Task: estimate the ML-r2SCAN result for Cd2Se3S in P2_1, No. 4 (remark: without LO-TO splitting).
Answer: highest Γ-point phonon frequency 369 1/cm